Estimates for ideal, clean interfaces

| formula | functional | remark | result |
|---|---|---|---|
| cubic Mo3Ge(110) on pyrochlore bismuth ruthenate (110) | ML-predicted r²SCAN+rVV10 | - | work of interfacial separation 3.9 J/m² |
| CsCl-type NdZn(111) on orthorhombic phosphorus(010) | ML-predicted r²SCAN+rVV10 | this method failed a lab check: work of separation | work of interfacial separation 2.05 J/m² |
| Pnma HfSi(210) on P6/mmm YSi2(10-11) | ML-predicted r²SCAN+rVV10 | - | work of interfacial separation 1.82 J/m² |
| α-Pt2Si(100) on trigonal tantalum hemicarbide (01-11) | ML-predicted r²SCAN+rVV10 | - | work of interfacial separation 3.52 J/m² |
| interface between CuPd(110) and K2NiF4-structured strontium orthotitanate (001) | ML-predicted r²SCAN+rVV10 | this method failed a lab check: a work of adhesion's change between two substrates | work of separation (WoS) 1.07 J/m² |
| orthorhombic Rb2Se3(110) on α-Mg3Sb2(0001) | ML-predicted r²SCAN+rVV10 | - | work of interfacial separation 0.58 J/m² |
| orthorhombic Nb2B3(010) on hexagonal aluminum nitride (11-20) | ML-predicted r²SCAN+rVV10 | this method failed a lab check: work of separation | work of interfacial separation 2.45 J/m² |
| P21/m Zn3Mo2O9(001) on Fd-3m Ge(111) | ML-predicted r²SCAN+rVV10 | - | work of interfacial separation 1.17 J/m² |
| R-3c Ti2O3(11-20) on I4/mmm TiH2(112) | ML-predicted r²SCAN+rVV10 | - | work of interfacial separation 2.3 J/m² |
| Fm-3m Pt(110) on P42/mnm SnO2(110) | ML-predicted r²SCAN+rVV10 | this method failed a lab check: work of separation | work of interfacial separation 1.66 J/m² |
| cubic niobium carbide (100) on orthorhombic Ca3SiO(001) | ML-predicted r²SCAN+rVV10 | this method failed a lab check: work of separation | work of interfacial separation 1.09 J/m² |
| monoclinic molybdenum dioxide (10-1) on orthorhombic SrCaSi(001) | ML-predicted r²SCAN+rVV10 | this method failed a lab check: work of separation | work of interfacial separation 2.04 J/m² |
| Fm-3m TiN(100) on Pm-3m CsPbBr3(100) | ML-predicted r²SCAN+rVV10 | this method failed a lab check: work of separation | work of interfacial separation 0.71 J/m² |
| orthorhombic SRO(010) on cubic copper tantalum sulfide (100) | ML-predicted r²SCAN+rVV10 | this method failed a lab check: work of separation | work of interfacial separation 1.26 J/m² |
| P63/mmc Ti2AlC(0001) on R-3m MoB2(10-14) | ML-predicted r²SCAN+rVV10 | - | work of interfacial separation 4.89 J/m² |
| Fm-3m Al(110) on Fm-3m Li2Te(111) | ML-predicted r²SCAN+rVV10 | this method failed a lab check: work of separation | work of interfacial separation 0.45 J/m² |
| tetragonal copper gallium diselenide (110) on trigonal praseodymium oxyselenide (0001) | ML-predicted r²SCAN+rVV10 | - | work of interfacial separation 0.7 J/m² |
| orthorhombic Nb2B3(010) on trigonal praseodymium oxysulfide (0001) | ML-predicted r²SCAN+rVV10 | this method failed a lab check: work of separation | work of interfacial separation 2.06 J/m² |
| L21 Co2FeAl(110) on tetragonal chromium dioxide (110) | ML-predicted r²SCAN+rVV10 | - | work of interfacial separation 2.06 J/m² |
| cubic cadmium selenide (110) on rhombohedral lanthanum aluminate (11-20) | ML-predicted r²SCAN+rVV10 | - | work of interfacial separation 0.8 J/m² |
| cubic zinc aluminate (110) on perovskite NdRhO3(001) | ML-predicted r²SCAN+rVV10 | - | work of interfacial separation 2.71 J/m² |
| hexagonal tungsten mononitride (10-10) on rhombohedral RbTbS2(10-11) | ML-predicted r²SCAN+rVV10 | this method failed a lab check: work of separation | work of interfacial separation 0.32 J/m² |
| cubic YPd3(111) on tetragonal VNi3(112) | ML-predicted r²SCAN+rVV10 | - | work of interfacial separation 3.78 J/m² |
| hexagonal SrPd5(10-10) on orthorhombic perovskite sodium magnesium fluoride (010) | ML-predicted r²SCAN+rVV10 | this method failed a lab check: work of separation | work of interfacial separation 0.73 J/m² |